Values estimated by a neural network for possibly hypothetical materials (not simulated directly):

We ran ML-HSEsol on Mg3BeTe4 (I-42m) and found that its formation energy is -0.9 eV/atom. When orthorhombic AgGa₂O₂(PO₄) (No. 44) is calculated with ML-r²SCAN+rVV10, the bulk modulus B0 is 82 GPa. When lead(111) bonded to tantalum carbide (110) is calculated with ML-r²SCAN+rVV10 (remark: this method failed a lab check), the W_sep is 2.2 J/m². When C_N in orthorhombic BaSiN₂ (No. 64) is calculated with ML-HSE (remark: further charges may be stable), the (-/0) acceptor level above the valence band is 1.4 eV.